Gd(OH)S (No. 62) was studied in ML-DFT-r2SCAN, where its static dielectric constant ε0 equals 13.4. ZnCoTh(PO₄)₃ (No. 161) was studied in ML-r²SCAN+U, where its hole eff. mass equals 3.8 m₀. Within ML-r²SCAN+rVV10, amorphous Sn12Sb13Te69Se6 (remark: a learned potential made the glass) is found to have a Young's modulus of 21.9 GPa. CuAu(101) on Sr-ended SrVO3(001) (cubic perovskite structure) was studied in ML-r²SCAN+rVV10 (remark: this method failed a lab check), where its interfacial work of separation equals 1.07 J/m2. Within ML-r²SCAN+rVV10 with HSE06 band edges, a cubic RbI(100)/hexagonal CuI(101̄0) junction is found to have a VBO (RbI relative to CuI) of -1.47 eV. Within ML-r²SCAN+rVV10, the interface between Au(001) and wurtzite-structured AlN(101̄0) (remark: this method failed a lab check) is found to have an interfacial work of separation of 1.90 J/m2. Within ML-DFT-r2SCAN, Hf₃As₂Se₉ (No. 157) is found to have a high-frequency dielectric constant of 11.1. N on As's site in AgGa3As2Se2 (P-4m2) was studied in ML-r²SCAN with HSE06 band edges (remark: further charges may be stable), where its ε(−/0) − Ev equals 0.81 eV. Within ML-DFT-HSE06, LiYPH (P4/nmm) is found to have a predicted bandgap energy of 0.66 eV. amorphous Al₀.₅₂Si₀.₃Y₀.₁₈O₀.₇₀₈N₀.₆₂₈ was studied in ML-r²SCAN+rVV10 (remark: a learned potential made the glass), where its ΔE_form equals -2.33 eV atom⁻¹. Within ML-DFT-r2SCAN, a stack with a mixed oxide of strontium (50%) and technetium (50%) between amorphous SiO₂ and amorphous HfO₂ (remark: a learned potential made the glass; this method failed a lab check; the HfO2 is largely crystalline) is found to have a Vth change of -0.732 V. VW₂As₂ (No. 127) was studied in ML-DFT-r2SCAN, where its bulk modulus K equals 171 GPa.